Estimated by a model fitted to DFT

Formula & Symmetry & System & Method & Remark & Result \\
\hline
bixbyite diindium trioxide & - & missing indium atom adjacent to a calcium substitutional on indium & ML-estimated HSE06 & - & association energy (isolated defects minus complex) for Ca$_{In}^{1-}$ + V$_{In}^{1+}$ → (Ca$_{In}$-V$_{In}$)$^{0}$ 1.2 eV \\
3C-carborundum & F-43m & cobalt interstitial adjacent to a fluorine substitutional on carbon & estimated HSE06 & - & association energy (isolated defects minus complex) for F$_{C}^{1+}$ + Co$_{i}^{1+}$ → (F$_{C}$-Co$_{i}$)$^{2+}$ 0.37 eV \\
SrTiO3 & I4/mcm & As migration by the interstitial mechanism, tetragonal, charge -1 & estimated HSE06 & - & migration barrier 1.06 eV \\
CaF2 & Fm-3m & Sb on Ca's site next to interstitial Cu & ML-predicted HSE06 & shallow levels aren't counted & (2+/3+) thermodynamic transition level above the valence band edge 2.75 eV \\
alpha-quartz GeO2 & P3121 & Cl on O's site next to Si on Ge's site & estimated HSE06 & - & association energy (isolated defects minus complex) for Fermi level at the conduction band minimum -0.19 eV \\
cubic red copper oxide & Pn-3m & interstitial bromine diffusion, cuprite, 1- charge state & ML-predicted r2SCAN & - & migration barrier 0.24 eV \\
cubic boron nitride & F-43m & chlorine–vacancy pair moving on the nitrogen sublattice, zinc-blende, 3+ charge state & surrogate r2SCAN & - & migration barrier 7 eV \\
beta-gallium sesquioxide & C2/m & gallium self-interstitial adjacent to a copper substitutional on gallium & estimated HSE06 & - & association energy (isolated defects minus complex) for neutral defects 6.57 eV \\
monoclinic zirconium(IV) oxide & P2$_1$/c & yttrium substitutional on zirconium adjacent to a magnesium substitutional on zirconium & surrogate HSE06 & - & association energy (isolated defects minus complex) for Fermi level at the conduction band minimum -0.25 eV \\
2H-WS2 & P63/mmc & La on W's site next to Y on W's site & estimated HSE06 & - & association energy (isolated defects minus complex) for Fermi level at the valence band maximum 1.21 eV \\
CuAu-I ordered InGaAs$_2$ & P-4m2 & silicon substitutional on gallium adjacent to a cadmium substitutional on gallium, modeled as an ordered alloy & surrogate HSE06 & - & association energy (isolated defects minus complex) for Fermi level at the conduction band minimum 0.31 eV \\
tetragonal hafnium(IV) silicate & I4$_1$/amd & interstitial yttrium diffusion, zircon-type, 3+ charge state & estimated HSE06 & - & migration barrier 1.08 eV \\
zinc-blende AlAs & F-43m & S on As's site next to W on Al's site & ML-estimated HSE06 & shallow levels aren't counted & (1+/2+) thermodynamic transition level above the valence band edge 0.95 eV \\
zinc-blende InP & F-43m & W on In's site next to interstitial K & surrogate HSE06 & - & association energy (isolated defects minus complex) for W$_{In}^{3+}$ + K$_{i}^{1+}$ → (W$_{In}$-K$_{i}$)$^{4+}$ -0.94 eV \\
monoclinic indium gallium zinc oxide & P2/m & strontium substitutional on zinc adjacent to a lithium substitutional on zinc, modeled as an ordered alloy & estimated HSE06 & shallow levels aren't counted & (1−/0) thermodynamic transition level above the valence band edge 0.8 eV \\
elemental silicon & - & vanadium interstitial adjacent to a copper interstitial & ML-estimated HSE06 & - & association energy (isolated defects minus complex) for Fermi level at the conduction band minimum 0.93 eV \\